Provenance: each value below was estimated by a machine-learned model emulating the named method, and none was calculated or measured. Some random noise has been added.

Here the solute segregation energy (energy with the dopant at its preferred interface site less that with it in the semiconductor) for one Pd atom in an interstitial position at the boundary between Ge(110) and a film of Zr5Si3 (remark: an idealized interface) is given by ML-predicted r2SCAN meta-GGA as -2.0 eV.
For substitutional Si on the Ge site placed at the Zr5Si3-on-Ge(110) interface (remark: an idealized interface), ML-predicted r2SCAN meta-GGA gives the minimum segregation energy (interface minus semiconductor interior, at the most favourable site) as 0.2 eV.
For Sb on the Si sublattice placed at the a-Tm0.7Al0.3O0.91N0.39-on-SiGe3(001) interface (remark: an idealized interface; a learned potential made the glass), the dopant segregation energy (best interface site relative to the semiconductor interior, negative if the interface is preferred) expected from ML-predicted r2SCAN meta-GGA is -1.55 eV.
The table lists the ML-predicted r2SCAN meta-GGA segregation energy (energy change on moving the dopant from inside the semiconductor to its most stable interface site) for In at a site normally held by Si located at the SiGe3(001)/a-Y0.8Ta0.2O1.7 boundary (remark: an idealized interface; a learned potential made the glass) as -0.33 eV.
